ML estimates for materials that may not exist (not first-principles results):

ML-HSE06 run on Cd4MnTe5 [I-4, no. 82], vacancy on the tellurium sublattice (remark: further charges may be stable) finished: charge-state transition level (0/-) referenced to the VBM = 1.7 eV
ML-r²SCAN run on V4Si2N [Pbam, no. 55] finished: unscreened plasma frequency = 2.9 eV
ML-BEEF-vdW, on RPBE's structures run on (011)-oriented C2H5N4O3PZn surface [P21/c, no. 14] finished: ΔE_OH* (BEEF-vdW) = 1.4 eV
ML-r²SCAN run on (116)-oriented Li6Mn5Fe surface [I-4m2, no. 119] finished: WF = 3.1 eV